Calculated results with some random noise added

## ZnO, Ga atom occupying a Zn lattice site adjacent to a N atom occupying an O lattice site
approximate HSE06 hybrid DFT results
pairing energy (Fermi level at the conduction band minimum, energy cost of separating the pair): 0.87 eV

## GaAs, In atom occupying a Ga lattice site adjacent to an As vacancy defect
approximate HSE06 hybrid DFT results
remark: v_As can rearrange into a lower defect
pairing energy (Fermi level in the middle of the gap, energy cost of separating the pair): 0.46 eV

## GaN, Zn atom occupying a Ga lattice site adjacent to a N vacancy defect
approximate HSE06 hybrid DFT results
pairing energy ((Zn<sub>Ga</sub>-v<sub>N</sub>)<sup>×</sup> from Zn<sub>Ga</sub>′ + v<sub>N</sub><sup>•</sup>, energy cost of separating the pair): 1.18 eV

## Si, B on a lattice site adjacent to Ge on a lattice site
approximate HSE06 hybrid DFT results
pairing energy (neutral pair from neutral constituents, energy cost of separating the pair): 0.81 eV

## hexagonal La<sub>2</sub>O<sub>3</sub> [#164], Sr atom occupying a La lattice site adjacent to a Sr atom occupying a La lattice site
approximate HSE06 hybrid DFT results
remark: the host may rearrange around Sr_La–Sr_La(+1); a lower state of Sr_La–Sr_La(+1) may be missing; the host may rearrange around Sr_La(+1)
pairing energy ((Sr<sub>La</sub>-Sr<sub>La</sub>)<sup>•</sup> from Sr<sub>La</sub><sup>×</sup> + Sr<sub>La</sub><sup>•</sup>, energy cost of separating the pair): 1.54 eV

## monoclinic Ga<sub>2</sub>O<sub>3</sub>, Al atom occupying a Ga lattice site adjacent to an O vacancy defect
approximate HSE06 hybrid DFT results
pairing energy ((Al<sub>Ga</sub>-v<sub>O</sub>)<sup>×</sup> from Al<sub>Ga</sub><sup>×</sup> + v<sub>O</sub><sup>×</sup>, energy cost of separating the pair): 0.03 eV

## baddeleyite-type HfO<sub>2</sub>, Mg atom occupying a Hf lattice site adjacent to an O vacancy defect
approximate HSE06 hybrid DFT results
pairing energy ((Mg<sub>Hf</sub>-v<sub>O</sub>)′ from Mg<sub>Hf</sub>′′ + v<sub>O</sub><sup>•</sup>, energy cost of separating the pair): 0.53 eV

## Ge, Ga on a lattice site adjacent to Sb on a lattice site
approximate HSE06 hybrid DFT results
pairing energy (neutral pair from neutral constituents, energy cost of separating the pair): 1.31 eV

## ordered Hf<sub>0.5</sub>Zr<sub>0.5</sub>O<sub>2</sub> [#7], La atom occupying a Zr lattice site adjacent to H at an interstitial site, ordered alloy phase
approximate HSE06 hybrid DFT results
pairing energy (Fermi level at the conduction band minimum, energy cost of separating the pair): 0.53 eV

## alpha-quartz GeO<sub>2</sub>, P atom occupying a Ge lattice site adjacent to a Si atom occupying a Ge lattice site
approximate HSE06 hybrid DFT results
pairing energy (neutral pair from neutral constituents, energy cost of separating the pair): -0.08 eV

## AlN, S atom occupying a N lattice site adjacent to a Si atom occupying an Al lattice site
approximate HSE06 hybrid DFT results
pairing energy ((S<sub>N</sub>-Si<sub>Al</sub>)<sup>×</sup> from S<sub>N</sub><sup>×</sup> + Si<sub>Al</sub><sup>•</sup> + e⁻, energy cost of separating the pair): 1.94 eV

## low quartz (SiO<sub>2</sub>), Ge atom occupying a Si lattice site adjacent to H at an interstitial site
approximate HSE06 hybrid DFT results
pairing energy ((Ge<sub>Si</sub>-H<sub>i</sub>)′ from Ge<sub>Si</sub><sup>×</sup> + H<sub>i</sub>′, energy cost of separating the pair): 0.83 eV

## InGaZnO<sub>4</sub> [#10], Sn atom occupying a Ga lattice site adjacent to an O vacancy defect, ordered alloy phase
approximate HSE06 hybrid DFT results
pairing energy (neutral pair from neutral constituents, energy cost of separating the pair): 1.7 eV

## beta-SiC, C-on-Si antisite defect adjacent to a C-on-Si antisite defect
approximate HSE06 hybrid DFT results
pairing energy ((C<sub>Si</sub>-C<sub>Si</sub>)<sup>×</sup> from C<sub>Si</sub><sup>×</sup> + C<sub>Si</sub><sup>×</sup>, energy cost of separating the pair): -0.06 eV